Estimates from a network trained on simulations.

With ML-r2SCAN, we obtain for KLuSbO4F (#9) an energy distance from the lowest conduction band to the next of 1.83 eV.

Calculations on Cs2TmHg2S2I5 (P4/mmm) with ML-r2SCAN+rVV10 yield an energy distance from the lowest conduction band to the next of 0.67 eV.

Calculations on RbNaAs3 (Fmmm) with ML-r2SCAN+rVV10 yield an energy distance from the lowest conduction band to the next of 0.22 eV.

With ML-r2SCAN+rVV10, we obtain for ZnReO3 (P-1) an energy distance from the lowest conduction band to the next of 0.40 eV.

Calculations on C12H12Br4O4Zn (P-1) with ML-r2SCAN+rVV10 yield an energy distance from the lowest conduction band to the next of 0.06 eV.

With ML-r2SCAN+rVV10, we obtain for Tl3PbZrSe4I (#76) an energy distance from the lowest conduction band to the next of 0.06 eV.

With ML-r2SCAN, we obtain for RbLi2P (Pmmn) an energy distance from the lowest conduction band to the next of 0.72 eV.

With ML-r2SCAN+rVV10, we obtain for KInTeS (#9) an energy distance from the lowest conduction band to the next of 0.88 eV.

With ML-r2SCAN+rVV10, we obtain for RbBi3Se5 (P21/c) an energy distance from the lowest conduction band to the next of 0.07 eV.

Calculations on K3BTe2 (R-3c) with ML-r2SCAN+rVV10 yield an energy distance from the lowest conduction band to the next of 0.12 eV.

Calculations on LaTiTaO6 (#33) with ML-r2SCAN yield an energy distance from the lowest conduction band to the next of 0.00 eV.

Calculations on Ag2CdSnF8 (#61) with ML-r2SCAN yield an energy distance from the lowest conduction band to the next of 1.71 eV.

Calculations on SrAlPO (#26) with ML-r2SCAN yield an energy distance from the lowest conduction band to the next of 0.49 eV.

With ML-r2SCAN+rVV10, we obtain for C11H13CoKO5S (P-1) an energy distance from the lowest conduction band to the next of 0.16 eV.

Calculations on C20H18O (#2) with ML-r2SCAN yield an energy distance from the lowest conduction band to the next of 0.08 eV.

Calculations on GaIrCl6 (C2) with ML-r2SCAN+rVV10 yield an energy distance from the lowest conduction band to the next of 0.09 eV.

With ML-r2SCAN, we obtain for K2Zn2Bi2TeMo4O21 (#2) an energy distance from the lowest conduction band to the next of 0.04 eV.

With ML-r2SCAN, we obtain for Ba7LaS23 (Cmce) an energy distance from the lowest conduction band to the next of 0.01 eV.

With ML-r2SCAN, we obtain for Li4P2S6 (#164) an energy distance from the lowest conduction band to the next of 0.48 eV.

With ML-r2SCAN+rVV10, we obtain for KInI4 (#12) an energy distance from the lowest conduction band to the next of 1.63 eV.

Calculations on Cs2SnSb2S6 (#164) with ML-r2SCAN+rVV10 yield an energy distance from the lowest conduction band to the next of 1.62 eV.

Calculations on La2SSeF2 (R-3m) with ML-r2SCAN yield an energy distance from the lowest conduction band to the next of 0.68 eV.

With ML-r2SCAN+rVV10, we obtain for KGaPo2 (#6) an energy distance from the lowest conduction band to the next of 1.64 eV.

With ML-r2SCAN+rVV10, we obtain for CsKPtI4 (Pmmm) an energy distance from the lowest conduction band to the next of 2.96 eV.

With ML-r2SCAN, we obtain for Ba3Lu4Tl6As3O17 (#146) an energy distance from the lowest conduction band to the next of 0.93 eV.

With ML-r2SCAN, we obtain for NdAg2Zn2(AsO4)3 (#142) an energy distance from the lowest conduction band to the next of 1.25 eV.

With ML-r2SCAN, we obtain for Ce2Y2UO10 (R-3m) an energy distance from the lowest conduction band to the next of 0.04 eV.

With ML-r2SCAN+rVV10, we obtain for Pu2Mg2Ag4Te3Se3S2 (#2) an energy distance from the lowest conduction band to the next of 0.05 eV.

Calculations on Li9Al2AuF18 (#1) with ML-r2SCAN yield an energy distance from the lowest conduction band to the next of 3.27 eV.

Calculations on LaInSe2 (#6) with ML-r2SCAN+rVV10 yield an energy distance from the lowest conduction band to the next of 0.95 eV.

Calculations on CsCaCrCl6 (#149) with ML-r2SCAN+U+rVV10 yield an energy distance from the lowest conduction band to the next of 0.06 eV.

Calculations on Y2MgO4 (#12) with ML-r2SCAN yield an energy distance from the lowest conduction band to the next of 0.85 eV.